| Crystal | Symmetry | Theory | Refractive index for 589 nm light polarised parallel to the c-axis |
|---|---|---|---|
| orthorhombic silver zirconium fluoride (AgZrF5) | Immm | ML-r²SCAN shifted to the HSE06 gap | 1.50 |
| trigonal rubidium silver hafnium fluoride (RbAgHfF6) | P-31c | ML-r²SCAN shifted to the HSE06 gap | 1.44 |
| tetragonal francium barium fluoride (Fr2BaF4) | P4/mmm | ML-r²SCAN shifted to the HSE06 gap | 1.54 |
| rhombohedral cesium silver antimonide (Cs3Ag3Sb2) | R-3m | ML-r²SCAN+rVV10 shifted to the HSE06 gap | 3.51 |
| orthorhombic Rb3Ce3Ag3Te2Se13 | Cmcm | ML-r²SCAN+rVV10 shifted to the HSE06 gap | 3.35 |
| monoclinic strontium manganese tungsten oxide (Sr2MnWO6) | P2_1/c | ML-r²SCAN+U shifted to the HSE06 gap | 2.21 |
| monoclinic Gd2GeCl2 | C2/m | ML-r²SCAN+rVV10 shifted to the HSE06 gap | 3.18 |
| monoclinic barium selenide (Ba2Se3) | C2/m | ML-r²SCAN shifted to the HSE06 gap | 3.01 |
| triclinic ScTl7CuH7Se9 | P-1 | ML-r²SCAN shifted to the HSE06 gap | 3.46 |
| CoAl2S4 | I-42m | ML-r²SCAN shifted to the HSE06 gap | 2.24 |
| triclinic terbium nickel manganese oxide (Tb4Ni3MnO12) | P-1 | ML-r²SCAN+U shifted to the HSE06 gap | 2.57 |
| orthorhombic calcium fluoride | Pbcn | ML-r²SCAN+rVV10 shifted to the HSE06 gap | 1.45 |
| tetragonal cesium potassium vanadium sulfide (Cs2KVS4) | P-42m | ML-r²SCAN+rVV10 shifted to the HSE06 gap | 2.21 |
| Fe2Ti3O9 | C2/c | ML-r²SCAN shifted to the HSE06 gap | 2.48 |
| monoclinic mercury cadmium zinc telluride (HgCd2ZnTe4) | C2/m | ML-r²SCAN+rVV10 shifted to the HSE06 gap | 3.39 |
| KNa2NpCl6 | P-1 | ML-r²SCAN+rVV10 shifted to the HSE06 gap | 1.63 |